A fitted model's guesses for materials that may not exist (not calculations):

Calculations on BaPdRu2Rh2 (P-3m1) with ML-HSE06 yield a predicted band-gap energy of 0.00 eV.
Calculations on MgPtZnO4 (Imma) with ML-HSE06 yield a predicted band-gap energy of 2.88 eV.
Calculations on BaTiSe3 (P63/mmc) with ML-HSE06 yield a predicted band-gap energy of 0.00 eV.
With ML-HSE06, we obtain for Tl6U3Pu4CeK2S16 (P-4m2) a predicted band-gap energy of 1.55 eV.
With ML-HSE06+D3, we obtain for GaOBr (Pmmn) a predicted band-gap energy of 4.05 eV.
With ML-HSE06, we obtain for (H3O)NbO2(HSO3)(SO4) (P21/c) a predicted band-gap energy of 3.41 eV.
Calculations on B14S5 (Cm) with ML-HSE06 yield a predicted band-gap energy of 3.04 eV.
With ML-G0W0 with spin-orbit coupling, we obtain for Ca2Ga2O5 (Pnma) a predicted band-gap energy of 4.97 eV.
Calculations on Zr2SbI2 (R-3m) with ML-GW (G0W0 from HSE06) yield a predicted band-gap energy of 0.19 eV.
Calculations on YSAt (R-3m) with ML-HSE06 yield a predicted band-gap energy of 2.79 eV.
With ML-HSE06, we obtain for VTlCsS3 (P-1) a predicted band-gap energy of 1.95 eV.
With ML-HSE06, we obtain for manganese(III) fluoride (P2_1/c) a predicted band-gap energy of 2.48 eV.
Calculations on Cu3CrO6 (C2/m) with ML-HSE06 yield a predicted band-gap energy of 1.22 eV.
With ML-HSE06, we obtain for ordered Al0.5Ga0.5CrO4 (P-3) a predicted band-gap energy of 1.80 eV.
With ML-HSE06, we obtain for C16H24Mn2F2O10 (P-1) a predicted band-gap energy of 4.82 eV.
With ML-HSE06, we obtain for PaNaSe3 (R-3) a predicted band-gap energy of 2.43 eV.
Calculations on GaBa3O6 (Cmmm) with ML-HSE06 yield a predicted band-gap energy of 1.17 eV.
With ML-HSE06, we obtain for AlBe3Ta2 (I4_1/amd) a predicted band-gap energy of 0.00 eV.
With ML-HSE06+D3, we obtain for Ta7Hf2Fr3B6O32 (Cm) a predicted band-gap energy of 4.61 eV.
Calculations on Rb2Cu2SnTe4 (P3m1) with ML-HSE06 yield a predicted band-gap energy of 0.07 eV.
Calculations on CoNd2SrO5 (Immm) with ML-HSE06 (remark: 4f levels left out) yield a predicted band-gap energy of 2.91 eV.
Calculations on BaZn3Sn2 (P4/nmm) with ML-HSE06 yield a predicted band-gap energy of 0.00 eV.
Calculations on ordered Cs0.4Na0.6BiTe0.4Se0.6S (Pm) with ML-HSE06 yield a predicted band-gap energy of 1.39 eV.
With ML-HSE06, we obtain for ordered Ba0.25Sr0.75MnO3 (P-6m2) a predicted band-gap energy of 3.43 eV.